{"formula": "LaCeH₂Te₂", "sg": "P6̄m2", "xc": "ML-r²SCAN", "effective mass of electrons [m_0]": 3}
{"formula": "Rb2La2US2O5", "sg": "C2/m", "xc": "ML-r²SCAN+rVV10", "effective mass of electrons [m_0]": 19}
{"formula": "sodium tribromide", "sg": "Pnma", "xc": "ML-r²SCAN", "effective mass of electrons [m_0]": 4}
{"formula": "C₁₁H₂₀N₂O₄", "sg": "P1̄", "xc": "ML-r²SCAN+rVV10", "effective mass of electrons [m_0]": 8}
{"formula": "LiLa₃SnS₇", "sg": "P6₃", "xc": "ML-r²SCAN, without spin-orbit coupling, over all directions", "effective mass of electrons [m_0]": 1.5}
{"formula": "Ca2CdSiSn3S5", "sg": "P212121", "xc": "ML-r²SCAN+rVV10", "effective mass of electrons [m_0]": 0.4}
{"formula": "Pb₃SnBr₈", "sg": "R3̄m", "xc": "ML-r²SCAN+rVV10", "effective mass of electrons [m_0]": 0.5}
{"formula": "CsMgScTe₂Se", "sg": "Cmcm", "xc": "ML-r²SCAN+rVV10", "effective mass of electrons [m_0]": 0.9}
{"formula": "Sm₃NbO₄S₃", "sg": "Pna2₁", "xc": "ML-r²SCAN", "effective mass of electrons [m_0]": 5}
{"formula": "Rb₂ScMn₃Si₄O₁₁F₆", "sg": "C2/c", "xc": "ML-r²SCAN", "effective mass of electrons [m_0]": 0.9}
{"formula": "Si₁₆H₁₈Cs₂N₄O₁₂V₂", "sg": "P1̄", "xc": "ML-r²SCAN+rVV10", "effective mass of electrons [m_0]": 4}
{"formula": "Sm₂CoPtO₆", "sg": "P2₁/c", "xc": "ML-r²SCAN+U", "effective mass of electrons [m_0]": 3}
{"formula": "N₁₄H₈Cl₅O₃PS", "sg": "P1̄", "xc": "ML-r²SCAN+rVV10", "effective mass of electrons [m_0]": 9}
{"formula": "Cs₅Pr₃Cd₂Po₂Se₆S", "sg": "P1", "xc": "ML-r²SCAN+rVV10", "effective mass of electrons [m_0]": 0.5}
{"formula": "Cs₇Sc₇BeSe₁₅", "sg": "R3m", "xc": "ML-r²SCAN", "effective mass of electrons [m_0]": 0.8}
{"formula": "C9H5Co", "sg": "P-1", "xc": "ML-r²SCAN+rVV10", "effective mass of electrons [m_0]": 4}
{"formula": "Ba₄BiCuW₂O₁₂", "sg": "P4/mmm", "xc": "ML-r²SCAN", "effective mass of electrons [m_0]": 1.0}
{"formula": "Ba₆Li₃P₇O₂₅", "sg": "C2", "xc": "ML-r²SCAN", "effective mass of electrons [m_0]": 0.6}
{"formula": "K₇PbBi₂B₁₅O₃₀", "sg": "R32", "xc": "ML-r²SCAN", "effective mass of electrons [m_0]": 1.6}
{"formula": "CdBr₃Cl₂", "sg": "P1̄", "xc": "ML-r²SCAN+rVV10", "effective mass of electrons [m_0]": 2.2}
{"formula": "KLi₂Sb", "sg": "Pmmn", "xc": "ML-r²SCAN+rVV10", "effective mass of electrons [m_0]": 0.3}
{"formula": "Zn₂WO₅", "sg": "R3", "xc": "ML-r²SCAN", "effective mass of electrons [m_0]": 1.8}
{"formula": "Ce₂BiAgS₅", "sg": "Pnma", "xc": "ML-r²SCAN", "effective mass of electrons [m_0]": 5}
{"formula": "Ca₄In₂SiHgTe₆", "sg": "I4̄", "xc": "ML-r²SCAN+rVV10", "effective mass of electrons [m_0]": 0.5}